Machine-learning estimates, not calculations

| Formula | Theory | Remark | Result |
|---|---|---|---|
| Fm-3m NaF(100)/R-3m RbLaO2(10-14) interface | ML-predicted r²SCAN+rVV10 | - | work of separation (WoS) 0.4 J/m^2 |
| Cmcm BaPd(111)/Pm-3m Pd3Sn(100) interface | ML-predicted r²SCAN+rVV10 | - | work of separation (WoS) 2.4 J/m^2 |
| Pm-3m Ti3AlN(100)/Fm-3m NaBr(100) interface | ML-predicted r²SCAN+rVV10 | this method failed a lab check: work of separation | work of separation (WoS) 0.7 J/m^2 |
| P63/mmc Ru(10-10) on P63mc KSnAs(10-10) | ML-predicted r²SCAN+rVV10 | this method failed a lab check: work of separation | work of separation (WoS) 2.2 J/m^2 |
| P-3m1 Ta2C(01-11) on P42/mnm RuO2(101) | ML-predicted r²SCAN+rVV10 | - | work of separation (WoS) 3.8 J/m^2 |
| P63/mmc Be(0001)/I-42d CuInSe2(101) interface | ML-predicted r²SCAN+rVV10 | this method failed a lab check: work of separation | work of separation (WoS) 1 J/m^2 |
| C2/m CuAl(001)/Fm-3m TbTe(100) interface | ML-predicted r²SCAN+rVV10 | - | work of separation (WoS) 1.5 J/m^2 |
| Pnnm NiSb2(101)/Fm-3m PbSe(110) interface | ML-predicted r²SCAN+rVV10 | this method failed a lab check: work of separation | work of separation (WoS) 0.7 J/m^2 |
| P4/mmm BaNb4O6(001) on P63/mmc MnSb(10-10) | ML-predicted r²SCAN+rVV10 | - | work of separation (WoS) 0.7 J/m^2 |
| I4/mcm Co2B(101)/I41/amd YSi2(001) interface | ML-predicted r²SCAN+rVV10 | - | work of separation (WoS) 4.3 J/m^2 |
| I-42d CuInTe2(110)/Fm-3m Mg2Ge(110) interface | ML-predicted r²SCAN+rVV10 | - | work of separation (WoS) 1.4 J/m^2 |
| I4/mmm SnF4(001)/F-43m CuI(100) interface | ML-predicted r²SCAN+rVV10 | - | work of separation (WoS) 0.3 J/m^2 |
| Ni(111) on a ZrSi(111) substrate | ML-predicted r²SCAN+rVV10 | this method has passed no lab check, and failed one on pairs that react | interfacial cleavage energy 3.8 J/m^2 |
| Cmcm YGe3(001)/P6/mmm TiB2(0001) interface | ML-predicted r²SCAN+rVV10 | - | work of separation (WoS) 3.8 J/m^2 |
| P63/mcm Zr5Ge3(0001)/R-3m KYS2(0001) interface | ML-predicted r²SCAN+rVV10 | this method failed a lab check: work of separation | work of separation (WoS) 1 J/m^2 |
| P42/mnm V8N(100) on Pnma PtGe(101) | ML-predicted r²SCAN+rVV10 | - | work of separation (WoS) 4.3 J/m^2 |
| P4132 Ta3Al2C(110) on P63/m Nb3Se4(10-10) | ML-predicted r²SCAN+rVV10 | - | work of separation (WoS) 2.3 J/m^2 |
| Pm-3m Ba3SnO(100)/Amm2 BaTiO3(010) interface | ML-predicted r²SCAN+rVV10 | this method failed a lab check: work of separation | work of separation (WoS) 1.2 J/m^2 |
| P6/mmm LaGa2(10-11)/P21/c As2Se3(010) interface | ML-predicted r²SCAN+rVV10 | this method failed a lab check: work of separation | work of separation (WoS) 1 J/m^2 |
| Os(0001) on LaAlO3(10−14) (rhombohedral perovskite structure) | ML-predicted r²SCAN+rVV10 | this method failed a lab check: a work of adhesion's change between two substrates | interfacial cleavage energy 1.5 J/m^2 |
| Pm-3m HfRu(100)/P42/mnm IrO2(110) interface | ML-predicted r²SCAN+rVV10 | - | work of separation (WoS) 6.1 J/m^2 |
| Pnma PtSi(011)/Pm-3m YPd3(111) interface | ML-predicted r²SCAN+rVV10 | - | work of separation (WoS) 3 J/m^2 |
| Pmmn RuB2(110) on Pnma Sr2Sn(001) | ML-predicted r²SCAN+rVV10 | this method failed a lab check: work of separation | work of separation (WoS) 1.9 J/m^2 |
| P4/mmm FePt(001) on I4/mmm Ba2ZrS4(101) | ML-predicted r²SCAN+rVV10 | this method failed a lab check: work of separation | work of separation (WoS) 1.1 J/m^2 |